Surrogate-model predictions

Q: What does ML-estimated r2SCAN give for migration of the vanadium interstitial in zinc blende InP [F-43m, cubic] (neutral)?
A: The migration barrier is 1.06 eV.